Surrogate-model predictions

With surrogate HSE, we obtain for interstitial C next to interstitial Li in θ-Al2O3 (space group C2/m) an E_bind (Cᵢ⁰ + Liᵢ⁺ ⇌ (Cᵢ–Liᵢ)⁺, isolated defects minus complex) of 0.39 eV.
Calculations on a Sn(Hf)-Hfᵢ pair in m-hafnium oxide with ML-estimated HSE yield an E_bind (Sn(Hf)⁰ + Hfᵢ²⁺ ⇌ (Sn(Hf)–Hfᵢ)²⁺, isolated defects minus complex) of 1.43 eV.